Output of a DFT surrogate

Ti$_{3}$Mo$_{2}$C$_{3}$N$_{2}$ [No. 194] by ML-r²SCAN, quasi-harmonic to first order → average linear CTE at room temperature (r2SCAN) 6 ppm/°C
LiBr·H$_{2}$O [No. 63] by ML-r²SCAN, quasi-harmonic to first order → average linear CTE at room temperature (r2SCAN) 31 ppm/°C
Ca$_{3}$In$_{3}$SeS$_{8}$ [No. 17] by ML-r²SCAN+rVV10, quasi-harmonic to first order → average linear CTE at room temperature (r2SCAN) 13 ppm/°C
TaCo3Pd4 [P-1] by ML-r²SCAN, quasi-harmonic to first order → average linear CTE at room temperature (r2SCAN) 12 ppm/°C
Ca$_{4}$NiZn$_{3}$ [No. 25] by ML-r²SCAN, quasi-harmonic to first order → average linear CTE at room temperature (r2SCAN) 18 ppm/°C
Li$_{6}$Ni$_{9}$CoO$_{20}$ [No. 12] by ML-r²SCAN, quasi-harmonic to first order → average linear CTE at room temperature (r2SCAN) 10 ppm/°C
RaSiO$_{3}$ [No. 2] by ML-r2SCAN → α$_{V}$/3 at room temperature 11 ppm/°C
Ta6BAu2N3 [Cmcm] by ML-r²SCAN, quasi-harmonic to first order → average linear CTE at room temperature (r2SCAN) 7 ppm/°C
MgSiAg8Sn3Hg3S16 [P-62m] by ML-r2SCAN → α$_{V}$/3 at room temperature 10 ppm/°C
CuGeSbTe [No. 156] by ML-r2SCAN → α$_{V}$/3 at room temperature 9 ppm/°C
ZrScNbC [No. 164] by ML-r²SCAN, quasi-harmonic to first order → average linear CTE at room temperature (r2SCAN) 7 ppm/°C
Zr4Nb7Zn6Ru [P1] by ML-r2SCAN → α$_{V}$/3 at room temperature 8 ppm/°C
V$_{4}$Mo$_{2}$C$_{3}$ [No. 60] by ML-r2SCAN → α$_{V}$/3 at room temperature 6 ppm/°C
Mg4ZrZnInNi3 [Pmm2] by ML-r²SCAN, quasi-harmonic to first order → average linear CTE at room temperature (r2SCAN) 15 ppm/°C
TaMoO [No. 129] by ML-r²SCAN, quasi-harmonic to first order → average linear CTE at room temperature (r2SCAN) 6 ppm/°C
Al$_{2}$InSn$_{3}$ [No. 174] by ML-r2SCAN → α$_{V}$/3 at room temperature 19 ppm/°C
MgNi$_{3}$P$_{2}$ [No. 12] by ML-r²SCAN, quasi-harmonic to first order → average linear CTE at room temperature (r2SCAN) 13 ppm/°C
BiNbO$_{4}$ (bismuth orthoniobate) [No. 15] by ML-r²SCAN, quasi-harmonic to first order → average linear CTE at room temperature (r2SCAN) 11 ppm/°C
Ce$_{2}$PrSi$_{4}$ [No. 71] by ML-r²SCAN, quasi-harmonic to first order → average linear CTE at room temperature (r2SCAN) 11 ppm/°C
Pd$_{7}$AgTe$_{2}$ [No. 139] by ML-r²SCAN, quasi-harmonic to first order → average linear CTE at room temperature (r2SCAN) 15 ppm/°C
AgO$_{3}$F$_{2}$ [No. 230] by ML-r2SCAN → α$_{V}$/3 at room temperature 30 ppm/°C
Ti$_{5}$As$_{5}$Ir$_{2}$Ru$_{3}$ [No. 99] by ML-r2SCAN → α$_{V}$/3 at room temperature 9 ppm/°C
ordered ZnTe$_{0.875}$S$_{0.125}$ [No. 216] by ML-r2SCAN → α$_{V}$/3 at room temperature 9 ppm/°C
VMg$_{5}$N$_{4}$ [No. 12] by ML-r²SCAN, quasi-harmonic to first order → average linear CTE at room temperature (r2SCAN) 11 ppm/°C